Learned estimates of DFT results for known or invented materials (not first-principles results)

With ML-r2SCAN meta-GGA, we obtain for Hf4NSe5 (C2/m) a Q_LSP (−ε′/ε″) at 633 nm of 0.00.

Calculations on TiNi6N2 (C2/m) with ML-r2SCAN meta-GGA yield a Q_LSP (−ε′/ε″) at 633 nm of 0.05.